crystal, theory, remark, predicted Tauc band gap [eV]
"Bi-S-Al glass (19 at.% S and 16 at.% Al, balance Bi)", ML-r²SCAN with HSE06's shift, a learned potential made the glass; this method failed a lab check, 0.8
P-B-O glass (cation ratio P:B = 76:24), ML-r²SCAN with HSE06's shift, a learned potential made the glass; this method failed a lab check, 7.5
amorphous Si60Zr29P11 oxide, ML-r²SCAN with HSE06's shift, a learned potential made the glass; this method failed a lab check, 5.9
aluminum yttrium zirconium oxide glass (Al0.47Y0.39Zr0.14O1.57), ML-r²SCAN with HSE06's shift, a learned potential made the glass; this method failed a lab check, 5.6
lanthanum aluminum silicon oxide glass (La0.61Al0.21Si0.18O1.59), ML-r²SCAN with HSE06's shift, a learned potential made the glass; this method failed a lab check, 5.7
amorphous Si68Ba14Al13P5 oxide, ML-r²SCAN with HSE06's shift, a learned potential made the glass; this method failed a lab check, 6.7
"YON glass (43.7 at.% Y, 37.7 at.% O and 18.6 at.% N)", ML-r²SCAN with HSE06's shift, a learned potential made the glass; this method failed a lab check, 3.1
"S-Se-Al glass (27 at.% Se and 15 at.% Al, balance S)", ML-r²SCAN with HSE06's shift, a learned potential made the glass; this method failed a lab check, 1.7